Note: every value here is a machine-learned estimate of the named method's result; none was calculated or measured. Some random noise has been added.

Based on surrogate r²SCAN, the dopant segregation energy (best interface site relative to the semiconductor interior, negative if the interface is preferred) for Be on the Si sublattice sitting between the Ni₂Ge (Co2Si type) film and the Si (110) surface (remark: an idealized interface) is estimated at -1.8 eV.
The segregation energy for one N atom in an interstitial position at the Ca/SiGe (100) interface (remark: an idealized interface), according to surrogate r²SCAN, is -3.6 eV.
The surrogate r²SCAN prediction for the segregation energy (dopant energy at the best interface site minus that inside the semiconductor) of an interstitial Cu atom where Rh₂Si meets Si (111) (remark: an idealized interface) is about -2.0 eV.
Going by surrogate r²SCAN, the bulk-to-interface transfer energy (dopant energy at the best interface site minus that in the semiconductor) for the Be_Si substitutional defect at the interface of SiGe (110) with an overlayer of V (remark: an idealized interface) should be about -1.3 eV.
Here the interfacial dopant segregation energy for a substitutional In atom at the La (fcc)/Ge (100) interface (remark: an idealized interface) is given by surrogate r²SCAN as -1.20 eV.
Turning to Te substituting for Ge at the buried interface of NiSi₂-covered Ge (111) (remark: an idealized interface), the surrogate r²SCAN segregation energy (dopant energy at the best interface site minus that inside the semiconductor) amounts to -2.0 eV.
For the Pd_i defect in the interfacial region of CrGe (FeSi type)/Si (111) (remark: an idealized interface), the energy of segregation (dopant at the optimal interface site minus dopant in the semiconductor) at the surrogate r²SCAN level of theory is -1.08 eV.
Modelling Bi occupying one Ge site placed at the ZrC (rock salt)-on-Ge (110) interface (remark: an idealized interface) with surrogate r²SCAN, one finds that the segregation energy (minimum dopant energy over interface sites minus its energy within the semiconductor) is about -1.0 eV.
For reference, the surrogate r²SCAN solute segregation energy (energy with the dopant at its preferred interface site less that with it in the semiconductor) for an extra Ni atom between lattice sites at the plane of contact between Ru and Ge (111) (remark: an idealized interface) is about -1.3 eV.
The surrogate r²SCAN number for the dopant segregation energy of the In_Si substitutional defect where Hf₅Ge₃ meets SiGe (100) (remark: an idealized interface) is -0.7 eV.
If surrogate r²SCAN is used for Ag on Si (110) with S occupying one Si site at the interface (remark: an idealized interface), the resulting bulk-to-interface transfer energy (dopant energy at the best interface site minus that in the semiconductor) is -2.1 eV.
The surrogate r²SCAN functional places the segregation energy per dopant atom for the Zn-on-Ge substitution at the interface of Ge (110) with an overlayer of Mo (remark: an idealized interface) at -0.9 eV.
For a system consisting of an interface between a-SiO₁.₂₂N₀.₅₂ and Si (100) containing one Ga atom in place of a host Si atom (remark: an idealized interface; a learned potential made the glass), the surrogate r²SCAN segregation energy (best interface site versus semiconductor bulk, negative values favour pile-up) is about 0.36 eV.
Based on surrogate r²SCAN, the dopant segregation energy for P at a site normally held by Si at the ScRh₃/Si (110) interface (remark: an idealized interface) is estimated at -0.8 eV.
For the CaGe/Ge (100) heterointerface hosting the Al_i defect (remark: an idealized interface), the segregation energy per atom (most stable interface position minus a position inside the semiconductor) expected from surrogate r²SCAN is -1.40 eV.
